Estimated by a model fitted to DFT

crystal & system & method & remark & transition level ε(2+/+) measured from the VBM [eV] \\
\hline
m-HfO₂ & N at an interstitial site neighboring an Ag atom occupying a Hf lattice site & estimated HSE06 & shallow levels aren't counted & 1.1 \\